Machine-learning estimates, not calculations

| crystal | symmetry | system | theory | remark | result |
|---|---|---|---|---|---|
| ZrO2 | - | +1 state of Au(i), monoclinic | ML-estimated HSE06 | - | diffusion barrier 2.27 eV |
| zinc-blende ZnSe | - | +3 state of Se-site F with an adjacent Se vacancy | ML-estimated r2SCAN | - | kinetic barrier to long-range diffusion 1.49 eV |
| α-quartz SiO2 | - | 1NN complex of S substituting for O with P substituting for Si | ML-estimated HSE06 | shallow levels aren't counted | +1/-1 level below the conduction band minimum 2.23 eV |
| bixbyite Sc2O3 | - | Sn on Sc's site next to a vacancy of O | ML-estimated HSE06 | shallow levels aren't counted | transition level above valence band (0/-1) 4.65 eV |
| beta-Ga2O3 | C2/m | Al on Ga's site next to N on O's site | estimated HSE06 | shallow levels aren't counted | thermodynamic charge transition level (+1/0) from the valence band 1.67 eV |
| ZB GaAs | - | defect pair of substitutional scandium on the gallium site and a vanadium interstitial defect | ML-predicted HSE06 | shallow levels aren't counted | trap level Et − Ev (+/0) 1.15 eV |
| rhombohedral LaAlO3 | - | first-neighbour pair formed by interstitial Ni and B at a site normally held by La | surrogate HSE06 | - | binding energy of the complex formed via B_La(-3) + Ni_i(0) → B_La–Ni_i(-3) 2.44 eV |
| Cu2O | - | W in interstitial configuration in the +1 charge state, cuprite | estimated r2SCAN | - | hopping barrier for long-range diffusion 0.9 eV |
| ZnTe | F-43m | 0 state of Zr on Zn moving with a neighbouring V_Zn, zinc-blende | ML-predicted r2SCAN | - | migration energy 1.48 eV |
| θ-Al2O3 | - | one Ca atom in place of a host Al atom and an interstitial Al atom on neighbouring sites | ML-predicted HSE06 | - | binding energy (positive if they attract) (between neutral defects) 6.71 eV |
| bixbyite Y2O3 | - | 1NN complex of Zr substituting for Y with Nb occupying one Y site | ML-HSE06 | - | charge-conserving binding energy for Nb_Y(0) + Zr_Y(0) → Nb_Y–Zr_Y(0) 0.26 eV |
| HfSiO4 | I41/amd | Ar on interstitial sites [0], zircon-type | ML-estimated HSE06 | - | rate-limiting migration barrier 0.14 eV |
| zinc-blende AlAs | - | S substituting for As with the Fe interstitial as its nearest neighbour | surrogate HSE06 | shallow levels aren't counted | energy of the +1/0 transition above the valence band top 2.04 eV |
| 4H-SiC | - | Ag on the Si sublattice paired with P at a site normally held by C at nearest-neighbour distance | surrogate HSE06 | - | binding energy (Fermi level at the conduction band's bottom) 1.71 eV |
| AlN | - | +1 state of interstitial P atoms, wurtzite | ML-HSE06 | - | kinetic barrier to long-range diffusion 1.3 eV |
| rutile GeO2 | - | Cl_i-Co_i complex | ML-HSE06 | shallow levels aren't counted | ε(+2/+1) referenced to the valence band edge 2.65 eV |
| zinc-blende GaP | - | first-neighbour pair formed by the Te_P substitutional defect and the Y_Ga substitutional defect | surrogate HSE06 | - | binding energy (positive if they attract) (Fermi level at the valence band's top) -0.01 eV |
| rutile TiO2 | - | B at a Ti site paired with a Ni interstitial | estimated HSE06 | - | association energy for B_Ti(-1) + Ni_i(0) → B_Ti–Ni_i(-1) 0.77 eV |
| C | - | W_C–V_C pair, q = -1, diamond-cubic | ML-r2SCAN | - | migration energy 7.8 eV |
| bulk hexagonal BN | - | first-neighbour pair formed by the N_B substitutional defect and an empty B lattice site | ML-estimated HSE06 | shallow levels aren't counted | transition level below conduction band (+1/0) 4.16 eV |
| 2H-WSe2 | P63/mmc | single Mg atom replacing W with substitutional N on the Se site as its nearest neighbour | ML-HSE06 | - | energy gain upon Mg_W(-1) + N_Se(-1) → Mg_W–N_Se(-2) 0.16 eV |
| A-La2O3 | - | pair made of fluorine in an interstitial position and vanadium in an interstitial position | estimated HSE06 | - | pair binding energy for F_i^{-} + vanadium_i^{3+} -> (F_i-vanadium_i)^{2+} (positive means attraction) 0.78 eV |
| β-Si3N4 | - | Na on Si's site next to interstitial O | ML-estimated HSE06 | shallow levels aren't counted | transition level above valence band (-3/-5) 3.9 eV |
| TiC | Fm-3m | C-site Nb with an adjacent C vacancy, rock-salt | ML-estimated r2SCAN | - | hopping barrier for long-range diffusion 4.91 eV |
| Si-I | - | C_i-Na_i complex | ML-predicted HSE06 | - | binding energy, neutral complex from neutral partners 1.2 eV |
| monoclinic HfO2 | P21/c | S on O's site next to interstitial C | surrogate HSE06 | - | energy lowering upon pairing, S_O(0) + C_i(+2) → S_O–C_i(+2) 1.04 eV |
| wurtzite BeO | P63mc | single Te atom replacing O next to Zn on the Be sublattice | estimated HSE06 | - | pair binding energy (Te_O(0) + Zn_Be(-2) → Te_O–Zn_Be(-2)) 1.64 eV |
| CaF2 | Fm-3m | chlorine atom occupying a fluorine site paired with a fluorine interstitial | estimated HSE06 | shallow levels aren't counted | 0/-1 thermodynamic level below the CBM 6.55 eV |
| rutile SnO2 | - | nearest-neighbour pair of one Si atom in place of a host Sn atom and H at an interstitial site | estimated HSE06 | - | association energy for Si_Sn(+1) + H_i(+1) → Si_Sn–H_i(+2) 0.03 eV |
| wurtzite ZnO | - | In on Zn's site next to interstitial Zn | estimated HSE06 | - | association energy for In_Zn(+1) + Zn_i(+2) + 2 e⁻ → In_Zn–Zn_i(+1) -0.5 eV |
| crystalline InGaZnO4, with Ga and Zn ordered in rows | - | nearest-neighbor pair of Sn replacing a Ga atom and Si substituting for In | ML-predicted HSE06 | - | neutral binding energy -0.22 eV |
| zinc-blende CdTe | F-43m | As on Te's site next to K on Cd's site | ML-predicted HSE06 | - | complex binding energy with E_F at the valence band's top 0.86 eV |